ML-r2SCAN with HSE06's shift predicts that amorphous Ti52Si41Y7 oxide (remark: a learned potential made the glass; this method failed a lab check) has an estimated Eg (Tauc) of 4.39 eV.
ML-r2SCAN with HSE06's shift predicts that a-Si0.87Al0.08B0.05O0.95N0.66 (remark: a learned potential made the glass; this method failed a lab check) has an estimated Eg (Tauc) of 5.32 eV.
ML-r2SCAN with HSE06's shift predicts that amorphous Si14Ge4Sb82 (remark: a learned potential made the glass; this method failed a lab check) has an estimated Eg (Tauc) of 0.39 eV.
ML-r2SCAN with HSE06's shift gives amorphous Na2O-doped Ta2O5 (12 mol% Na2O) (remark: a learned potential made the glass; this method failed a lab check) an estimated Eg (Tauc) of 4.66 eV.